Estimates for ideal, clean interfaces

Q: What does ML-estimated r2SCAN+rVV10 give for cubic InSb(100) covered by cubic GeTe(100)?
A: The work per unit area to separate the interface into two free surfaces is 0.5 J m⁻².

Q: What does ML-estimated r2SCAN+rVV10 give for I4/mmm Sm2O2Te(101) on R-3m Ba2NF(0001)?
A: The work per unit area to separate the interface into two free surfaces is 0.8 J m⁻².

Task: estimate the ML-estimated r2SCAN+rVV10 result for V(110) deposited on ScN(001) (remark: this method failed its lab check).
Answer: reversible work per unit area to separate the interface into two free surfaces 2.5 J m⁻²

Task: estimate the ML-estimated r2SCAN+rVV10 result for Ni(001) deposited on YTaO4(010) (remark: this method failed a lab check: a work of adhesion's change between two substrates).
Answer: reversible work per unit area to separate the interface into two free surfaces 1.1 J m⁻²

Q: What does ML-estimated r2SCAN+rVV10 give for P63/mmc CuS(0001) on Pm-3m TmMg(110)?
A: The work per unit area to separate the interface into two free surfaces is 3.4 J m⁻².

Task: estimate the ML-estimated r2SCAN+rVV10 result for tetragonal BiOF(001) covered by cubic TiC(100) (remark: this method failed a lab check: work of separation).
Answer: work per unit area to separate the interface into two free surfaces 0.7 J m⁻²

Task: estimate the ML-estimated r2SCAN+rVV10 result for Pm-3m TiIr3(100) on Fm-3m Au(100).
Answer: work per unit area to separate the interface into two free surfaces 4.1 J m⁻²

Q: What does ML-estimated r2SCAN+rVV10 give for cubic YSe(100) covered by hcp Er(0001)?
A: The work per unit area to separate the interface into two free surfaces is 1.5 J m⁻².

Q: What does ML-estimated r2SCAN+rVV10 give for Pb(001) deposited on MgWO4(−111) (remark: this method failed a lab check: a work of adhesion's change between two substrates)?
A: The reversible work per unit area to separate the interface into two free surfaces is 0.4 J m⁻².

Q: What does ML-estimated r2SCAN+rVV10 give for tetragonal Ba3In2O6(001) covered by bcc Nb(110) (remark: this method failed a lab check: work of separation)?
A: The work per unit area to separate the interface into two free surfaces is 1.6 J m⁻².

Q: What does ML-estimated r2SCAN+rVV10 give for F-43m YPtSb(110) on P3121 BeF2(01-11)?
A: The work per unit area to separate the interface into two free surfaces is 1.1 J m⁻².

Task: estimate the ML-estimated r2SCAN+rVV10 result for Pbam PbZrO3(100) on P-4m2 InGaAs2(100) [zincblende (110)].
Answer: work per unit area to separate the interface into two free surfaces 0.7 J m⁻²

Task: estimate the ML-estimated r2SCAN+rVV10 result for Fm-3m K2S(111) on R-3c Ga2O3(0001).
Answer: work per unit area to separate the interface into two free surfaces 1.5 J m⁻²

Q: What does ML-estimated r2SCAN+rVV10 give for I-42d ZnSnSb2(101) on I41/amd CaCrO4(100)?
A: The work per unit area to separate the interface into two free surfaces is 0.5 J m⁻².

Q: What does ML-estimated r2SCAN+rVV10 give for Ce(001) deposited on TiAl-terminated Ti3AlN(111) (remark: this method has passed no lab check, and failed one on pairs that react)?
A: The reversible work per unit area to separate the interface into two free surfaces is 2.8 J m⁻².

Task: estimate the ML-estimated r2SCAN+rVV10 result for rhombohedral Sb2Te2Se(0001) covered by cubic SrS(100).
Answer: work per unit area to separate the interface into two free surfaces 0.3 J m⁻²

Q: What does ML-estimated r2SCAN+rVV10 give for tetragonal CuAl2(211) covered by bcc Li(110)?
A: The work per unit area to separate the interface into two free surfaces is 1.9 J m⁻².

Task: estimate the ML-estimated r2SCAN+rVV10 result for Ir(001) deposited on B-terminated TiB2(0001) (remark: this method has passed no lab check, and failed one on pairs that react).
Answer: reversible work per unit area to separate the interface into two free surfaces 5.5 J m⁻²

Q: What does ML-estimated r2SCAN+rVV10 give for tetragonal Ti3Ge(101) covered by monoclinic Pd5B2(100)?
A: The work per unit area to separate the interface into two free surfaces is 3.8 J m⁻².

Q: What does ML-estimated r2SCAN+rVV10 give for fcc Au(111) covered by B2 YAg(100)?
A: The work per unit area to separate the interface into two free surfaces is 3.6 J m⁻².

Q: What does ML-estimated r2SCAN+rVV10 give for tetragonal TiSb2(101) covered by cubic Fe(110)?
A: The work per unit area to separate the interface into two free surfaces is 3.1 J m⁻².

Task: estimate the ML-estimated r2SCAN+rVV10 result for R-3m PdCoO2(01-12) on P63/mmc V2GaC(0001).
Answer: work per unit area to separate the interface into two free surfaces 4.4 J m⁻²

Q: What does ML-estimated r2SCAN+rVV10 give for P4/mmm CuAu(101) on Fm-3m MgO(100) (remark: this method failed a lab check: work of separation)?
A: The work per unit area to separate the interface into two free surfaces is 0.8 J m⁻².

Task: estimate the ML-estimated r2SCAN+rVV10 result for tetragonal ZnGeP2(100) covered by cubic Nb3Sn(100) (remark: this method failed a lab check: work of separation).
Answer: work per unit area to separate the interface into two free surfaces 3.2 J m⁻²

Q: What does ML-estimated r2SCAN+rVV10 give for orthorhombic HfSi(001) covered by monoclinic TaSe3(10-1)?
A: The work per unit area to separate the interface into two free surfaces is 1 J m⁻².

Q: What does ML-estimated r2SCAN+rVV10 give for palmierite-type Ba3V2O8(0001) covered by cubic DyH2(111) (remark: this method failed a lab check: work of separation)?
A: The work per unit area to separate the interface into two free surfaces is 0.4 J m⁻².

Q: What does ML-estimated r2SCAN+rVV10 give for cubic Ba3SnO(111) covered by rhombohedral Bi4Se3(0001)?
A: The work per unit area to separate the interface into two free surfaces is 1.3 J m⁻².

Q: What does ML-estimated r2SCAN+rVV10 give for rhombohedral Ni3Se2(10-11) covered by L12 NbIr3(110)?
A: The work per unit area to separate the interface into two free surfaces is 2.8 J m⁻².

Q: What does ML-estimated r2SCAN+rVV10 give for Cmcm Pd3Te2(010) on Cmce Ga(001)?
A: The work per unit area to separate the interface into two free surfaces is 1.9 J m⁻².

Task: estimate the ML-estimated r2SCAN+rVV10 result for Fd-3m YNi2(100) on Fm-3m ZrO2(110) (remark: this method failed a lab check: work of separation).
Answer: work per unit area to separate the interface into two free surfaces 2 J m⁻²

Task: estimate the ML-estimated r2SCAN+rVV10 result for orthorhombic CaAg(010) covered by rhombohedral MoB2(01-12).
Answer: work per unit area to separate the interface into two free surfaces 2.2 J m⁻²

Task: estimate the ML-estimated r2SCAN+rVV10 result for orthorhombic Ta3N5(110) covered by hexagonal MoS2(0001).
Answer: work per unit area to separate the interface into two free surfaces 0.4 J m⁻²